- barium tin sulfide (Ba2SnS4) (space group #139), Ba vacancy hopping, ion charge: 2, path: the easiest: ML-r²SCAN+rVV10 on a learned potential's paths migration energy 1.0 eV
- barium hafnium oxide (Ba2Hf7O16) (space group #148), O vacancy hopping, ion charge: -2, path: the easiest: ML-r²SCAN on a learned potential's paths migration energy 0.9 eV